cubic RhAuMnAs (space group F-43m, no. 216) / ML-DFT (r2SCAN) / Poisson ratio: 0.440
monoclinic Al<sub>2</sub>Zn<sub>8</sub>Mg (space group C2/m, no. 12) / ML-DFT (r2SCAN) / Pugh's ductility index (B/G): 3.97
Y3Mg3PdPt2 (space group P-62m) / ML-DFT (r2SCAN) / magnetization M: 0.001 μB per atom
cubic FeCo(110)/hexagonal BeO(11-20) stack / ML-r2SCAN+rVV10 with HSE06 band edges (remark: this method failed a lab check) / Schottky barrier height for holes: 4.64 eV
orthorhombic NaBaB<sub>3</sub>H<sub>12</sub> (space group Pna2<sub>1</sub>, no. 33) / ML-DFT (r2SCAN) / highest thickness-shear piezoelectric coupling K²: 1.4 %
tetragonal Ga<sub>4</sub>PtSc<sub>5</sub> (space group P4/mmm, no. 123) / ML-DFT (r2SCAN) / first (lowest) plasmon energy: 14.0 eV
cubic BiCuGd (space group F-43m, no. 216) / ML-DFT (r2SCAN) / mean-field estimate of the ordering temperature: 35 K
trigonal Ta<sub>2</sub>Cd<sub>4</sub>O<sub>9</sub> (space group P-3c1, no. 165) / ML-r2SCAN+U / phonon contribution to the Helmholtz free energy (T = 298 K): 22 meV atom⁻¹
monoclinic LaSeBr (space group P2<sub>1</sub>/c, no. 14) / ML-r2SCAN+rVV10 / m<sub>h</sub>* along c: 0.83 m_e
monoclinic RuNi<sub>3</sub>FeSr<sub>11</sub>O<sub>18</sub> (space group P2<sub>1</sub>, no. 4) / ML-r2SCAN+U shifted to the HSE06 gap / photon energy hν at the 1 per micron onset of direct absorption: 2.31 eV
tetragonal Al<sub>2</sub>ZnPd<sub>9</sub> (space group P4/mmm, no. 123) / ML-DFT (r2SCAN) / optical reflectivity R at 650 nm: 60.5 %
triclinic Ti<sub>2</sub>LaLiO<sub>2</sub>F<sub>8</sub> (space group P1, no. 1) / ML-r2SCANh / volume per atom: 12.7 A^3/atom